| Compound | Space group | Theory | Predicted band gap [eV] |
|---|---|---|---|
| Al₂Cd₁₅Te₅S₁₃ | #160 | ML-G₀W₀@HSE06 with spin-orbit coupling | 1.52 |
| CsLaO₂ | #166 | ML-HSE | 4.10 |
| CsRhCdH₆ | #149 | ML-G0W0 with spin-orbit coupling | 4.12 |
| Au2NiS4 | Imma | ML-HSE | 0.00 |